ML estimates for known or invented materials.

formula; symmetry; theory; remark; result
Zr(0001) coating on Nb2O5(100) (B-type pentoxide structure); -; ML-r²SCAN+rVV10 with HSE06 band edges; -; barrier height Φ_Bn 0.44 eV
Co(0001) coating on Sn-terminated SrSnO3(010) (orthorhombic perovskite structure); -; ML-r²SCAN+rVV10; this method failed a lab check; work of separation W_sep 2.02 J/m2
rhombohedral LiHfAs2; R3m; ML-r²SCAN+rVV10; -; ΔE_f -0.84 eV atom⁻¹
triclinic NdSmAlAsO7; P1; ML-DFT-HSE06; -; ΔE_f -2.80 eV atom⁻¹